These calculated values have been blurred a little, so none is exact

We ran approximate HSE06 on diffusing Zn interstitials in the +2 charge state in InGaAs2 (ordered zinc-blende) and found that its kinetic barrier to long-range diffusion (within the (0 0 1) plane) is 0.98 eV.